Estimates for ideal, clean interfaces

| compound | method | remark | ideal work of separation [J m⁻²] |
|---|---|---|---|
| R-3m TlSbTe2(0001) on R-3m NaYS2(0001) | estimated r2SCAN+rVV10 | - | 0.55 |
| Pm-3m VTc(110) on Pnma Na2S5(011) | estimated r2SCAN+rVV10 | this method failed a lab check: work of separation | 2.77 |
| rhombohedral Ba3As2O8(0001) grown on cubic Ca3BiN(110) | estimated r2SCAN+rVV10 | - | 0.79 |
| L12 VIr3(100) grown on fluorite-type mercuric fluoride (110) | estimated r2SCAN+rVV10 | this method failed a lab check: work of separation | 3.43 |
| P63/mmc Tc(0001) on R-3m NaYS2(0001) | estimated r2SCAN+rVV10 | this method failed a lab check: work of separation | 0.46 |
| cubic titanium carbide (100) grown on tetragonal titanium aluminide (001) | estimated r2SCAN+rVV10 | - | 4.19 |
| cubic boron nitride (100) grown on orthorhombic strontium stannate (010) | estimated r2SCAN+rVV10 | - | 3.13 |
| orthorhombic Ba5Sb4(201) grown on cubic potassium chloride (100) | estimated r2SCAN+rVV10 | - | 0.39 |